These calculated values have been blurred a little, so none is exact

Formula, Symmetry, System, Theory, Remark, Result
alpha-aluminum(III) oxide, -, N_O–C_O complex, approximate HSE06, -, (-2/-3) defect level above the top of the valence band 5.41 eV
tetragonal strontium titanium trioxide, #140, V_Sr–Al_Ti complex, approximate HSE06, "sensitive to the host's soft mode; the perfect host can distort, which the reference lacks; the host may rearrange around Al_Ti–v_Sr(0)", (0/-3) defect level above the top of the valence band 0.68 eV
2H-tungsten(IV) sulfide, -, Mo_W–Cl_S complex, approximate HSE06, -, (+1/0) defect level above the top of the valence band 0.92 eV
monoclinic HfO2, P21/c, C on O's site next to interstitial Li, approximate HSE06, -, (+1/0) defect level above the top of the valence band 2.71 eV
wurtzite GaN, P63mc, As on N's site next to C on N's site, approximate HSE06, -, (0/-1) defect level above the top of the valence band 1.46 eV
m-zirconium(IV) oxide, -, N_O–Ca_Zr complex, approximate HSE06, Ca_Zr–N_O(+5) may not be converged, (+5/+3) defect level above the top of the valence band 0.63 eV
rutile germanium(IV) oxide, -, As_Ge–As_Ge complex, approximate HSE06, at or just beyond a band edge in HSE06, (0/-2) defect level above the top of the valence band 4.39 eV
zincite (zinc monoxide), -, V_Zn–Cl_O complex, approximate HSE06, -, (+1/0) defect level above the top of the valence band 0.79 eV